Values estimated by a neural network.

Task: estimate the ML-DFT (r2SCAN) result for LaWO₄Cl [No. 2].
Answer: effective mass (holes) 1.90 m₀

Task: estimate the ML-DFT (r2SCAN) result for Ti₂GaP [No. 194].
Answer: resistivity ρ at 300 K 29.8 uOhm cm

Task: estimate the ML-r2SCAN with HSE06 band edges result for substitutional Pm on the Sr site in SrTiN₂ [No. 129] (in the growth limit that most favours this defect) (remark: further charges may be stable).
Answer: energy of defect formation with the Fermi level at the gap centre -0.82 eV

Q: What does ML-DFT (r2SCAN) give for amorphous Si84Ba16 oxide (remark: a learned potential made the glass)?
A: The DC dielectric constant is 5.85.

Task: estimate the ML-r2SCAN+rVV10 with HSE06 band edges result for Sb (0001)/Sn-terminated CaSnO₃ (010).
Answer: electron injection barrier 1.44 eV

Task: estimate the ML-DFT (r2SCAN) result for Lu₃VN₄ [No. 65].
Answer: Drude plasma frequency 1.82 eV

Task: estimate the ML-r2SCAN with HSE06 band edges result for an In vacancy defect in Nd₉AlIn₂O₁₈ [No. 173] (in the growth limit that most favours this defect) (remark: further charges may be stable).
Answer: energy of defect formation with the Fermi level at the gap centre 2.33 eV

Q: What does ML-HSE06 with spin–orbit coupling give for the InₓAl₁₋ₓAs (x = 0.9375)/In₀.₁₂₅Al₀.₂₅Ga₀.₆₂₅As₀.₀₆₂₅P₀.₀₆₂₅Sb₀.₈₇₅ interface, pseudomorphic on InP(001) (remark: this method failed a lab check)?
A: The ΔE_c (In₀.₁₂₅Al₀.₂₅Ga₀.₆₂₅As₀.₀₆₂₅P₀.₀₆₂₅Sb₀.₈₇₅ relative to In₀.₉₃₇₅Al₀.₀₆₂₅As) is 0.99 eV.

Task: estimate the ML-r2SCAN+rVV10 with HSE06 band edges result for Cmcm ScSi(111) on F-43m BN(110) (remark: this method failed a lab check).
Answer: electron injection barrier 2.75 eV

Q: What does ML-r2SCAN+rVV10 with HSE06 band edges give for Pb (111)/ZnAl₂O₄ (001)?
A: The electron injection barrier is 2.32 eV.

Q: What does ML-DFT (r2SCAN) give for Rh₅SnSi [No. 123]?
A: The Drude plasma frequency is 4.58 eV.

Task: estimate the ML-DFT (r2SCAN) result for glassy In₀.₄Sn₀.₃₇Hf₀.₁₇W₀.₀₆O₁.₈₆ (remark: a learned potential made the glass).
Answer: DC dielectric constant 16.2

Task: estimate the ML-r2SCAN+rVV10 result for Tl₅CeS₄ [No. 12] (remark: without LO-TO splitting).
Answer: maximum zone-center phonon frequency (no LO-TO splitting) 237 cm^-1

Task: estimate the ML-r2SCAN+rVV10 result for SnTe₂AsRu₂(0001) [No. 164].
Answer: surface energy σ 0.40 J/m²

Q: What does ML-r2SCAN on a learned potential's paths give for migration of the Mg interstitial in MgTeO₄ [No. 88] (ion charge: 2, path: the easiest)?
A: The migration energy is 1.00 eV.

Task: estimate the ML-r2SCAN+D3 result for glassy Ge₀.₁₃As₀.₂₉Se₀.₃₂S₀.₂₆ (remark: a learned potential made the glass).
Answer: formation energy per atom -0.11 eV per atom

Q: What does ML-DFT (r2SCAN) give for amorphous SiO₂/HfO₂ with a mixed-oxide dipole layer (50% Nd, 50% W) (remark: a learned potential made the glass; this method failed a lab check; the HfO2 is largely crystalline)?
A: The Vth change is -0.352 V.

Task: estimate the ML-DFT (r2SCAN) result for Y6Zr17O43 [C2/m].
Answer: predicted band gap 3.89 eV

Task: estimate the ML-r2SCAN+rVV10 result for glassy As₀.₃₆Sb₀.₁₉Te₀.₄₅ (remark: a learned potential made the glass).
Answer: formation energy per atom 0.08 eV per atom

Q: What does ML-r2SCAN+rVV10 give for Ni (001)/V-terminated V₃Si (111) (remark: this method failed a lab check)?
A: The interface separation energy is 4.74 J/m².

Q: What does ML-DFT (r2SCAN) give for V₂Lu₃Ru₂ [No. 12]?
A: The ΔE_f is -0.30 eV per atom.

Task: estimate the ML-DFT (r2SCAN) result for BaHg₆AsP₉Pd₁₀(101̄4) [No. 160].
Answer: vacuum work function 4.51 eV

Q: What does ML-DFT (r2SCAN) give for a neutral Mo vacancy in Sc2MoS [Cmcm] (Mo-rich)?
A: The defect formation energy is 1.64 eV.

Task: estimate the ML model of a dielectric-dependent hybrid with spin–orbit coupling result for PbTiO3/Ba0.5Ca0.5Sn0.25Ge0.75O3 on NaTaO3(001) (remark: this method failed a lab check).
Answer: ΔE_v (PbTiO₃ relative to Ba₀.₅Ca₀.₅Sn₀.₂₅Ge₀.₇₅O₃) 1.56 eV

Q: What does ML-DFT (r2SCAN) give for Heusler ScNi₂Ga?
A: The resistivity ρ at 300 K is 20.4 uOhm cm.

Q: What does ML-r2SCAN+rVV10 with HSE06 band edges give for a Pt₂Si (100) contact to MgB₄ (100) (remark: this method failed a lab check)?
A: The electron injection barrier is 1.19 eV.

Task: estimate the ML-r2SCAN+rVV10 result for Pb (001)/Li₂SiO₃ (100) (remark: this method failed a lab check).
Answer: interface separation energy 0.27 J/m²

Task: estimate the ML-r2SCAN+rVV10 result for C10H10Ag2O8S2 [P21/c].
Answer: G 9.1 GPa

Task: estimate the ML-r2SCAN+rVV10 with HSE06 band edges result for an YNi₂ (110) contact to Ar (110) (remark: this method failed a lab check).
Answer: electron injection barrier 2.57 eV

Task: estimate the ML-r2SCAN+U result for ZnGaCu₄S₁₀ [No. 12].
Answer: predicted band gap 0.00 eV

Task: estimate the ML-r2SCAN+rVV10 result for the (010) surface of C16H14F2N2O2 [Pc].
Answer: surface energy σ 0.14 J/m²

Task: estimate the ML-DFT (r2SCAN) result for a dilute Mg solute in Ni [Fm-3m].
Answer: enthalpy of solution from the pure element -0.01 eV